Task: estimate the ML-r2SCAN+rVV10 result for non-crystalline N-B-C (33 at.% B and 5 at.% C, balance N, 3.114 g/cm3) (remark: a learned potential made the glass).
Answer: mean bond length ⟨d⟩ 1.463 Å

Q: What does ML-r2SCAN+rVV10 give for non-crystalline Se-Te (19 at.% Te, balance Se) (remark: a learned potential made the glass)?
A: The mean bond length ⟨d⟩ is 2.464 Å.

Q: What does ML-r2SCAN+rVV10 give for amorphous Si56Al30La14 oxynitride with 6% N (remark: a learned potential made the glass)?
A: The mean bond length ⟨d⟩ is 1.881 Å.

Task: estimate the ML-r2SCAN+rVV10 result for non-crystalline gallium niobium silicon oxide (Ga0.64Nb0.25Si0.11O1.805) (remark: a learned potential made the glass).
Answer: mean bond length ⟨d⟩ 1.883 Å

Task: estimate the ML-r2SCAN+rVV10 result for non-crystalline ScHfON (28.3 at.% Sc, 14.6 at.% Hf, 28.6 at.% O and 28.6 at.% N) (remark: a learned potential made the glass).
Answer: mean bond length ⟨d⟩ 2.130 Å

Task: estimate the ML-r2SCAN+rVV10 result for amorphous Hf45As29Ba26 oxide (remark: a learned potential made the glass).
Answer: mean bond length ⟨d⟩ 2.272 Å

Q: What does ML-r2SCAN+rVV10 give for amorphous C93Si7 at 2.289 g/cm³ (remark: a learned potential made the glass)?
A: The mean bond length ⟨d⟩ is 1.510 Å.

Task: estimate the ML-r2SCAN+rVV10 result for amorphous In49W37Fe14 oxide (remark: a learned potential made the glass).
Answer: mean bond length ⟨d⟩ 2.037 Å

Task: estimate the ML-r2SCAN+rVV10 result for amorphous Ti63Ta37 oxide (remark: a learned potential made the glass).
Answer: mean bond length ⟨d⟩ 1.945 Å

Task: estimate the ML-r2SCAN+rVV10 result for non-crystalline SiC3 (2.284 g/cm3) (remark: a learned potential made the glass).
Answer: mean bond length ⟨d⟩ 1.711 Å

Q: What does ML-r2SCAN+rVV10 give for non-crystalline hafnium titanium lutetium oxide (Hf0.47Ti0.42Lu0.11O1.945) (remark: a learned potential made the glass)?
A: The mean bond length ⟨d⟩ is 2.061 Å.

Task: estimate the ML-r2SCAN+rVV10 result for amorphous Zn58Ga30Mg12 oxide (remark: a learned potential made the glass).
Answer: mean bond length ⟨d⟩ 1.954 Å